Estimates for ideal, clean interfaces

[ML-estimated r2SCAN+rVV10] In (101) (I4/mmm) grown on Hf₃Ge₂ (110) (P4/mbm): work of separation W_sep = 2.3 J m⁻²
[ML-estimated r2SCAN+rVV10] Ir (111) on top of X1 oxyorthosilicate-type La₂SiO₅ (1̄01) (remark: this method failed a lab check: a work of adhesion's change between two substrates): work of separation W_sep = 1.3 J m⁻²
[ML-estimated r2SCAN+rVV10] Cmcm NbB(111) on P4/mcc NbTe4(111): work of separation W_sep = 2.1 J m⁻²
[ML-estimated r2SCAN+rVV10] NiS (112̄0) (R3m) grown on Pt (100) (Fm3̄m): work of separation W_sep = 2.5 J m⁻²
[ML-estimated r2SCAN+rVV10] Pd₁₃Te₃ (100) (Fd3̄m) grown on Te₂SO₇ (010) (Pmn2₁) (remark: this method failed a lab check: work of separation): work of separation W_sep = 0.4 J m⁻²
[ML-estimated r2SCAN+rVV10] Fd-3m Si(100) on P63mc BeO(0001)A: work of separation W_sep = 2.2 J m⁻²
[ML-estimated r2SCAN+rVV10] HfSi (001) (Pnma) grown on Nb₅Se₄ (110) (I4/m): work of separation W_sep = 1.5 J m⁻²
[ML-estimated r2SCAN+rVV10] I-42d ZnSnSb2(101) on P42/nmc HfO2(101): work of separation W_sep = 0.6 J m⁻²
[ML-estimated r2SCAN+rVV10] Fddd Ag2SO4(001) on Pmn21 Cu2ZnSiS4(110): work of separation W_sep = 0.8 J m⁻²
[ML-estimated r2SCAN+rVV10] R-3m HgIn(01-12) on Cmcm YGe(001): work of separation W_sep = 1.4 J m⁻²
[ML-estimated r2SCAN+rVV10] ZrGe₂ (010) (Cmcm) grown on LaPb₃ (100) (Pm3̄m): work of separation W_sep = 2 J m⁻²
[ML-estimated r2SCAN+rVV10] R-3m Bi(0001) on Pm-3m YbIn(111): work of separation W_sep = 1.1 J m⁻²
[ML-estimated r2SCAN+rVV10] TiAl₃ (101) (I4/mmm) grown on Y₅Ge₃ (101̄0) (P6₃/mcm): work of separation W_sep = 2.5 J m⁻²
[ML-estimated r2SCAN+rVV10] P6422 TaSi2(0001) on R-3c GaF3(0001) (remark: this method failed a lab check: work of separation): work of separation W_sep = 2 J m⁻²
[ML-estimated r2SCAN+rVV10] Fe₃O₄ (110) (Fd3̄m) grown on Ba₃Nb₂O₈ (011̄2) (R3̄m) (remark: this method failed a lab check: work of separation): work of separation W_sep = 1.3 J m⁻²
[ML-estimated r2SCAN+rVV10] SrPd₅ (101̄0) (P6/mmm) grown on TaMoN (001) (P4/nmm): work of separation W_sep = 2.4 J m⁻²
[ML-estimated r2SCAN+rVV10] TiRe (111) (Pm3̄m) grown on Al (100) (Fm3̄m): work of separation W_sep = 4.9 J m⁻²
[ML-estimated r2SCAN+rVV10] ScAl₃ (111) (Pm3̄m) grown on Ti₃Ge (101) (I4̄): work of separation W_sep = 2.9 J m⁻²
[ML-estimated r2SCAN+rVV10] Hf (101̄1) (P6₃/mmc) grown on LaGa₂ (0001) (P6/mmm): work of separation W_sep = 3.2 J m⁻²
[ML-estimated r2SCAN+rVV10] Fm-3m LaBi(100) on Fd-3m Ge(111) (remark: this method failed a lab check: work of separation): work of separation W_sep = 1.3 J m⁻²
[ML-estimated r2SCAN+rVV10] CoAl(110) on ZnAl2O4(001) (spinel structure) (remark: this method failed a lab check: a work of adhesion's change between two substrates): work of separation W_sep = 1.3 J m⁻²
[ML-estimated r2SCAN+rVV10] TaB (001) (Cmcm) grown on FeGa₃ (111) (P4₂/mnm) (remark: this method failed a lab check: work of separation): work of separation W_sep = 3.4 J m⁻²
[ML-estimated r2SCAN+rVV10] TmAu (110) (Pm3̄m) grown on CaI₂ (0001) (P3̄m1) (remark: this method failed a lab check: work of separation): work of separation W_sep = 0.4 J m⁻²
[ML-estimated r2SCAN+rVV10] TiSe (101̄0) (P6₃/mmc) grown on AuSn (101̄1) (P6₃/mmc): work of separation W_sep = 1.1 J m⁻²
[ML-estimated r2SCAN+rVV10] Ir (111) (Fm3̄m) grown on GaF₃ (0001) (R3̄c) (remark: this method failed a lab check: work of separation): work of separation W_sep = 1.5 J m⁻²
[ML-estimated r2SCAN+rVV10] I41/amd Zr9S2(001) on P42/ncm AuI(001) (remark: this method failed a lab check: work of separation): work of separation W_sep = 1.8 J m⁻²
[ML-estimated r2SCAN+rVV10] Fe₃Al (111) (Fm3̄m) grown on ScAl₃ (100) (Pm3̄m): work of separation W_sep = 3.4 J m⁻²
[ML-estimated r2SCAN+rVV10] Ti₃Al (101̄0) (P6₃/mmc) grown on Cu (111) (Fm3̄m): work of separation W_sep = 3.6 J m⁻²
[ML-estimated r2SCAN+rVV10] TiO₂ (110) (P4₂/mnm) grown on MnTe (101̄0) (P6₃/mmc): work of separation W_sep = 0.7 J m⁻²
[ML-estimated r2SCAN+rVV10] Pcca BiGaO3(001) on P-31m SrSb2O6(10-11): work of separation W_sep = 1.1 J m⁻²
[ML-estimated r2SCAN+rVV10] PdSi (011) (Pnma) grown on Hf₂S (0001) (P6₃/mmc): work of separation W_sep = 4.1 J m⁻²
[ML-estimated r2SCAN+rVV10] P-3m1 Ag2F(01-11) on R-3m RbErS2(10-14) (remark: this method failed a lab check: work of separation): work of separation W_sep = 0.9 J m⁻²